Rough figures, taken from calculations and perturbed at random.

Within the approximate HSE06 hybrid DFT approximation, the pairing energy (positive means attraction) for neutral pair from neutral constituents for the vacancy-Ba pair (V$_{O}$–Ba$_{Hf}$) in baddeleyite-type hafnium oxide (remark: the host may rearrange around Ba_Hf(0)) takes the value about 7.56 eV.
Going by approximate HSE06 hybrid DFT, the pairing energy (positive means attraction) for neutral pair from neutral constituents for the Cu-Mg pair (Cu$_{i}$–Mg$_{Si}$) in quartz (silica) (P3$_{2}$21, trigonal) (remark: Mg_Si–Cu_i(0) can rearrange into a lower defect; Mg_Si–Cu_i can rearrange into a lower defect; the host may rearrange around Mg_Si(0)) should be 8.20 eV.
The approximate HSE06 hybrid DFT pairing energy (positive means attraction) for neutral pair from neutral constituents for the H-P pair (H$_{i}$–P$_{Si}$) in zirconium silicate (I4$_{1}$/amd, tetragonal) is 2.95 eV.
Approximate HSE06 hybrid DFT predicts the pairing energy (positive means attraction) for neutral pair from neutral constituents for the Sn-P pair (Sn$_{Ge}$–P$_{Si}$) in zinc-blende Si$_{0.5}$Ge$_{0.5}$ (ordered alloy phase) (remark: P_Si–Sn_Ge(+1) can rearrange into a lower defect; P_Si(+1) can rearrange into a lower defect; Sn_Ge(0) can rearrange into a lower defect) to be -0.4 eV.
Turning to the vacancy-Ti pair (V$_{Si}$–Ti$_{Si}$) in 4H-silicon carbide (remark: Ti_Si–v_Si(0) can rearrange into a lower defect; Ti_Si–v_Si can rearrange into a lower defect; v_Si can rearrange into a lower defect), the approximate HSE06 hybrid DFT pairing energy (positive means attraction) for neutral pair from neutral constituents amounts to -0.1 eV.
Approximate HSE06 hybrid DFT puts the pairing energy (positive means attraction) for neutral pair from neutral constituents for Ga on In's site next to a vacancy of In in bixbyite In2O3 (Ia-3) at 0.6 eV.
The entry for the C-As pair (C$_{As}$–As$_{Ga}$) in zinc-blende gallium arsenide (F$\bar{4}$3m, cubic) records the approximate HSE06 hybrid DFT pairing energy (positive means attraction) for neutral pair from neutral constituents as about 1.40 eV.
The entry for the vacancy-B pair (V$_{O}$–B$_{Si}$) in sinoite (disilicon dinitride oxide) records the approximate HSE06 hybrid DFT pairing energy (positive means attraction) for neutral pair from neutral constituents as 2.74 eV.
The pairing energy (positive means attraction) for neutral pair from neutral constituents obtained with approximate HSE06 hybrid DFT for the vacancy-B pair (V$_{C}$–B$_{C}$) in cubic diamond (carbon) is about 2.89 eV.
For C on N's site next to S on N's site in BN (F-43m), approximate HSE06 hybrid DFT gives the pairing energy (positive means attraction) for neutral pair from neutral constituents as 5.2 eV.
